According to ML-r2SCAN+rVV10 with HSE06 band edges, R-3c Ga2O3(0001) on P63mc ZnS(10-10) [4H polytype] has a valence offset (film less substrate) of -1.55 eV. At the ML-HSE06 level, Ca4N2Se (Cmcm) shows an estimated band gap of 1.72 eV. According to ML-r2SCAN, Pt<sub>9</sub>Co<sub>4</sub>Ti<sub>11</sub> (P2/m, #10) has a plasma frequency of 2.38 eV. At the ML-r2SCAN+rVV10 level, cubic ZrC(100) covered by tetragonal CdZnTe<sub>2</sub>(100) [zincblende (110)] (remark: this method failed a lab check) shows a work of separation of 0.71 J/m². According to ML-HSE06 with spin–orbit coupling, the interface of Al<sub>0.9375</sub>Ga<sub>0.0625</sub>As with Al<sub>0.1875</sub>Ga<sub>0.8125</sub>As<sub>0.75</sub>P<sub>0.25</sub> grown on Ge(001) (remark: this method failed a lab check) has an electron barrier from the first layer into the second of 0.11 eV. At the ML-r2SCAN level, Cu<sub>5</sub>O<sub>4</sub>F (P2<sub>1</sub>/m, #11) shows a formation energy of -0.82 eV per atom. According to ML-r2SCAN, ZnCN2 (Pm-3m) has an electron effective mass of 0.59 electron masses. According to ML-HSE06, a Pb<sub>2</sub>CsCl<sub>5</sub>(110) slab (I4/mcm, #140) (from the bulk band edges) has an ionization energy of 6.84 eV. At the ML-HSE06 level, HgK<sub>3</sub>Cl<sub>5</sub> (I4/mcm, #140) shows an estimated band gap of 3.91 eV. At the ML-r2SCAN level, a Sn<sub>2</sub>KI<sub>4</sub>Cl(010) slab (Cmcm, #63) (from the bulk band edges) shows an ionization energy of 5.25 eV. At the ML-r2SCAN level, a-Al<sub>0.81</sub>Hf<sub>0.11</sub>Y<sub>0.08</sub>O<sub>1.555</sub> (remark: a learned potential made the glass) shows a static dielectric constant of 10.5. At the ML-r2SCAN level, Hf<sub>8</sub>C<sub>3</sub>N (R-3m, #166) shows a phonon-limited resistivity at 300 K of 40.1 μΩ cm.